| Formula | Symmetry | System | Theory | Lattice thermal conductivity along the c axis [W m⁻¹ K⁻¹] |
|---|---|---|---|---|
| orthorhombic AgInGeTe4 | Pmm2, No. 25 | absolute temperature 300 K | ML-r²SCAN+rVV10 | 1.44 |